Estimates, from a fitted model

ML-estimated dielectric constant:
Pr2MgSnO6 | 19
Ba0.1Sr0.9TiO3 | 440
InFe2O5 | 17
CuC3 | 6.6
BaZrNb2O8 | 72
Zn0.2Ni0.8O (P6_3mc) | 13
SmTiNbO6 | 34
SrTaPO2 | 42
GaS2 (Pnma) | 9
Na3Ca2P4Br3O21 | 7.0
EuBa2P2 | 21
SmTiSbO6 | 21
Mn3Ca2Ta4O15 | 23
Sr4ErB3O10 | 10
Rb4Ce3VHgS10 | 11
Sr3Tl2O6 (Pbam) | 17
HoN2 | 19
Ba0.31Sr0.69TiO3 | 597
Na4MnAg3As3 | 16
BeGeP2 | 11
MnTl2H4O6 | 15
BaSr(PtO3)2 | 14
Ca2Ti(GeO4)2 | 29
Ge5Bi8Se6O16 | 64